Estimates for ideal, clean interfaces

## tetragonal Co2B(101) covered by body-centered cubic Mo(100)
estimated r2SCAN+rVV10 results
work of separation: 5.17 J/m²

## orthorhombic Na2PtO2(010) covered by cubic ZnS(110)
estimated r2SCAN+rVV10 results
work of separation: 0.64 J/m²

## Fm-3m NaBr(100) on P42/mnm SnO2(100)
estimated r2SCAN+rVV10 results
work of separation: 0.29 J/m²

## P63/mmc Hf3Al3C5(0001) on R-3m GeSb2Te4(0001)
estimated r2SCAN+rVV10 results
remark: this method failed a lab check: work of separation
work of separation: 1.56 J/m²

## rhombohedral RbDyS2(0001) covered by rhombohedral LiRhO2(10-14)
estimated r2SCAN+rVV10 results
work of separation: 0.34 J/m²

## cubic LaRh2(100) covered by monoclinic ZrTe3(001)
estimated r2SCAN+rVV10 results
work of separation: 1.76 J/m²

## P6/mmm NdGa2(0001) on P4/mmm FePd(101)
estimated r2SCAN+rVV10 results
work of separation: 3.12 J/m²

## cubic AlAs(110) covered by 3C-Ag(110)
estimated r2SCAN+rVV10 results
remark: this method failed a lab check: work of separation
work of separation: 1.16 J/m²

## hexagonal MoSe2(0001) covered by orthorhombic YSi(111)
estimated r2SCAN+rVV10 results
remark: this method failed a lab check: work of separation
work of separation: 0.6 J/m²

## Fm-3m Na2S(110) on Fm-3m Na2Te(111)
estimated r2SCAN+rVV10 results
work of separation: 0.47 J/m²

## hexagonal MoN(10-10) covered by tetragonal TiAl(110)
estimated r2SCAN+rVV10 results
work of separation: 4.09 J/m²

## Pb(111) on HfSiO4(100) (zircon structure)
estimated r2SCAN+rVV10 results
remark: this method failed a lab check: a work of adhesion's change between two substrates
work of separation: 0.39 J/m²